Throughout this document, values are a machine-learned model's estimates of what the named functional would produce, not calculations or measurements. Some random noise has been added.

Based on ML-HSE06, the pair dissociation energy (energy needed to split the neutral pair into isolated neutral defects) for the nearest-neighbour configuration of Si at a site normally held by O and the N interstitial in In2O3 is estimated at about 3.73 eV.
Q: What is the ML-HSE06 binding energy for a single Pt interstitial in the first coordination shell of one Na atom in an interstitial position in silicon (remark: all defects neutral)? A: 1.40 eV.
Our ML-r2SCAN+rVV10 estimate of the relaxed separation work for the La(111)-on-CrB-type TaB(111) interface carrying 2.00 ML of O (remark: this method has passed no lab check, and failed one on pairs that react) is 1.5 J/m2.
ML-HSE06 | interstitial Na directly beside Mo on the Si sublattice in HfSiO4 | binding energy (energy released when two neutral defects form a neutral pair) | about 4.4 eV
For the total binding energy (neutral cluster relative to all its separate neutral parts, positive if bound) of a vacancy decorated with two In and two Si on adjacent substitutional sites in germanium, ML-HSE06 yields 2.0 eV.
System: ScCu on Si(001) with an interstitial Pd atom at the interface (remark: an idealized interface); functional: ML-r2SCAN; segregation energy per dopant atom: -1.91 eV.
Using ML-r2SCAN, we find that the film-substrate work of separation (including relaxation, with the impurity remaining on the surface where it is more stable) for the Sb(0001)/CoSi2(111) (fluorite structure) interface with 3.6e14 S atoms per square centimetre (remark: not checked against measurements) is 0.1 J/m2.
Note that the ML-HSE06 incremental interstitial binding energy for germanium containing the N_i defect attached to a cluster of four In substituted next to a vacancy (remark: all defects neutral) is 3.58 eV.
System: the Li_i defect immediately neighbouring F substituting for O in GeO2 (P3121); functional: ML-HSE06; neutral-pair binding energy: about 1.1 eV.
With exchange and correlation described by ML-HSE06, the neutral complex binding energy for the product of the Mn interstitial falling into an empty Hf lattice site in Hf0.5Zr0.5O2 in hafnia's polar orthorhombic form, with Hf and Zr in alternate (001) planes is 9.59 eV.
We report the ML-HSE06 pairing energy (isolated neutral defects minus neutral pair, positive if bound) for Ag at an interstitial site as a nearest neighbour of B occupying one Ge site in SiGe, ordered as zinc blende (the real alloy is random) as about 1.1 eV.
ML-HSE06 puts the binding energy (drop in energy from two distant neutral defects to one neutral pair) for W at an interstitial site paired with one Cl atom in place of a host O atom at nearest-neighbour distance in hexagonal La2O3 at -0.06 eV.
The ML-HSE06 result for the defect-pair binding energy of In at a site normally held by Ge adjacent to substitutional Pd on the Ge site in SiGe (remark: all defects neutral) is 0.2 eV.
